Please note that all values here are machine-learned estimates of the indicated method's results, not actual calculations or measurements. Some random noise has been added.

Within estimated hybrid DFT (HSE06), the binding energy (neutral pair relative to its separate neutral parts, positive if bound) for substitutional palladium on the W site with the sodium-on-W substitution as its nearest neighbour in 1L WSe2 comes to about 1.1 eV.
The estimated hybrid DFT (HSE06) prediction for the pair binding energy (neutral charge states, negative if unbound) of an extra carbon atom on the monolayer directly beside an added titanium atom on top of the layer in 1L MoS2 is about 1.8 eV.
The table lists the estimated hybrid DFT (HSE06) pairing energy (neutral defects, positive = bound) for the S(C)-Ta(i) associate in 3C-SiC as about -0.1 eV.
Within estimated hybrid DFT (HSE06), the E<sub>b</sub> (neutral defects, positive means attraction) for a Re–Cu defect pair (Re<sub>Cd</sub>–Cu<sub>i</sub>) in cadmium telluride comes to about 0.48 eV.
Entry for a Se atom occupying a Te lattice site paired with an interstitial Cl atom in CdTe: estimated hybrid DFT (HSE06) pairing energy (neutral defects, positive if bound) = 0.34 eV.
For a system consisting of a complex of a substitutional La impurity at the Ca site and a substitutional Ge impurity at the Ca site (La_Ca–Ge_Ca) in cubic calcium difluoride, the estimated hybrid DFT (HSE06) binding energy for neutral defects (energy cost of separating the pair) is 1.43 eV.
As for the B_i-W_Cu complex in red copper oxide (#224), the binding energy (positive if they attract) (between neutral defects) with estimated hybrid DFT (HSE06) comes out at about 2.26 eV.
The estimated hybrid DFT (HSE06) result for the pair binding energy (positive = bound) for neutral defects of chromium at an interstitial site adjacent to oxygen at an interstitial site in zinc-blende AlAs is 1.3 eV.
With the estimated hybrid DFT (HSE06) functional, the Eb for neutral pair from neutral constituents (energy released on pairing) for a B–Cl defect pair (B_i–Cl_C) in 3C-carborundum (F-43m) works out to -0.06 eV.
Note on Se on O's site next to interstitial Ti in hexagonal La2O3 (P-3m1): E_b (neutral pair from neutral constituents, energy cost of separating the pair) with estimated hybrid DFT (HSE06) is 0.4 eV.
The estimated hybrid DFT (HSE06) value of the pairing energy (neutral pair from neutral constituents, positive if bound) for the manganese–hydrogen complex (Mn(Mg)–H(O)) in B1 MgO is 4.57 eV.
The estimated hybrid DFT (HSE06) prediction for the complex binding energy for neutral defects (energy cost of separating the pair) of the complex formed by the Hf interstitial and a Se substitutional on Te (Hf_i–Se_Te) in zincblende CdTe is 0.74 eV.
The table lists the estimated hybrid DFT (HSE06) neutral-pair binding energy for the boron-on-W substitution adjacent to substitutional sulfur on the Se site in 1L WSe2 as about 0.4 eV.
Estimated hybrid DFT (HSE06) puts the binding energy (positive if they attract) (between neutral defects) for V_In–As_O in InGaZnO4 (P2/m, chemically ordered alloy) at 5.60 eV.
Going by estimated hybrid DFT (HSE06), the binding energy (positive if they attract) (between neutral defects) for interstitial F next to interstitial N in cubic BAs (F-43m) should be 3.0 eV.
Checked the estimated hybrid DFT (HSE06) binding energy of the complex for neutral defects (positive if bound) for Al on Hf's site next to Si on O's site in monoclinic HfO2 (P21/c) and got 2.19 eV.
The table lists the estimated hybrid DFT (HSE06) binding energy (positive if they attract) (between neutral defects) for the Ru$_\text{i}$–N$_\text{i}$ complex in 2H-WSe$_{2}$ (P6$_{3}$/mmc) as 1.8 eV.
System: the Cu_i–N_Te center in CdTe (cadmium(II) telluride); functional: estimated hybrid DFT (HSE06); pair binding energy (neutral pair from neutral constituents, positive = bound): about 1.6 eV.
